{"formula": "monoclinic Pb3Mn3Co2O16", "sg": "#8", "xc": "ML-HSE06", "estimated minimum vertical gap between the valence and conduction bands [eV]": 2.02}
{"formula": "trigonal Ga2AuCoSe6", "sg": "#162", "xc": "ML-r2SCAN+rVV10", "maximum local moment m_max [μB]": 0.56}